Estimates, from a fitted model

ML-estimated lattice constant a [Angstrom]
tetragonal FeAs₀.₂Sb₁.₈O₄ (#135) 8.9
tetragonal Li₅TlS₄ (#137) 5.48
cubic Hf₀.₁₄Ti₀.₈₆NiSn (#216) 6.09
P4/nmm EuAg0.95TeF0.95Cl0.05 4.40
tetragonal Fe₂.₁Ni₀.₉P (#82) 9.4
P213 Na2VMgTa3O12 8.4
hexagonal Mo₀.₀₈W₀.₉₂S₂ (#194) 3.13
P4/nmm BaBiOF 4.15
hexagonal Hg₃PSe₄Br (#186) 8.1
I-4 Mn2.96Zn0.04P 9.2
P-62m MnSiRh 6.16
hexagonal ZrRhO (#190) 6.8
hexagonal gadolinium disilicide 4.05
hexagonal Nd₃BTeO₉ (#173) 9.1
Fm-3m AlRu2Sn 6.4
cubic RbHf₃ (#221) 4.16
I-42m Zn0.27Fe0.73Cu2GeSe4 5.70
tetragonal TbBaPO (#129) 4.43
Fm-3m Cl6FeH0.2LiRb1.8 9.4
tetragonal CoBrO (#129) 3.78
Fm-3m CoNiCuGa 5.09
hexagonal Ti₅.₀₆₁Al₀.₄₁₅₈Ga₀.₀₄₆₂Ge₂.₄₇₇ (#193) 7.8
P-62m Nd6FeP2 9.1
cubic Au₀.₉Si₀.₁ (#225) 8.0